Task: estimate the ML-r²SCAN with HSE06 band edges result for Se vacancy in Cu2MgSiSeS3 (Cm) (remark: further charges may be stable).
Answer: acceptor level (0/-) above Ev 2.04 eV

Task: estimate the ML-DD-RSH-CAM result for fluorine substituting for selenium (F_Se) in Li2YAlSe4 (I-4) (remark: further charges may be stable).
Answer: acceptor level (0/-) above Ev 3.47 eV

Q: What does ML-hybrid DFT (HSE06) give for zirconium substituting for erbium (Zr_Er) in CsErCdTe3 (Cmcm) (remark: further charges may be stable; 4f levels left out)?
A: The acceptor level (0/-) above Ev is 2.00 eV.

Task: estimate the ML-r²SCAN+rVV10 with HSE06 band edges result for a vanadium-on-sulfur antisite defect in Tl10V5As3S19 (Cm) (remark: further charges may be stable).
Answer: acceptor level (0/-) above Ev 1.18 eV

Task: estimate the ML-r²SCAN with HSE06 band edges result for magnesium substituting for gallium (Mg_Ga) in ordered GaAs0.25P0.75 (P-43m) (remark: further charges may be stable).
Answer: acceptor level (0/-) above Ev 0.04 eV

Q: What does ML-r²SCAN with HSE06 band edges give for Si vacancy in Fe3Al2Si3 (P-1) (remark: further charges may be stable)?
A: The acceptor level (0/-) above Ev is 0.09 eV.

Task: estimate the ML-hybrid DFT (HSE06) result for iridium substituting for oxygen (Ir_O) in Ag2InGaO4 (P-3m1) (remark: further charges may be stable).
Answer: acceptor level (0/-) above Ev 1.48 eV

Q: What does ML-r²SCAN with HSE06 band edges give for a vacancy on the oxygen sublattice (V_O) in PbNb2O6 (R3m) (remark: further charges may be stable)?
A: The acceptor level (0/-) above Ev is 3.36 eV.

Task: estimate the ML-r²SCAN with HSE06 band edges result for nitrogen substituting for sulfur (N_S) in CdS2 (Pa-3) (remark: further charges may be stable).
Answer: acceptor level (0/-) above Ev 0.40 eV

Q: What does ML-hybrid DFT (HSE06) give for a vacancy on the silver sublattice (V_Ag) in ScCr3Co3Ag2BiS13 (Ibam) (remark: further charges may be stable)?
A: The acceptor level (0/-) above Ev is 0.06 eV.

Task: estimate the ML-DD-RSH-CAM result for a vacancy on the fluorine sublattice (V_F) in theta-AlF3 (remark: further charges may be stable).
Answer: acceptor level (0/-) above Ev 9.34 eV

Q: What does ML-r²SCAN with HSE06 band edges give for potassium substituting for barium (K_Ba) in Ba2SrTeO6 (R-3) (remark: further charges may be stable)?
A: The acceptor level (0/-) above Ev is 1.03 eV.